| formula | space group | theory | bulk modulus [GPa] |
|---|---|---|---|
| terbium monosulfide (TbS) | Pm-3m | ML-r2SCAN meta-GGA | 97 |
| ScMgIr2Ga2 | P-3m1 | ML-r2SCAN meta-GGA | 143 |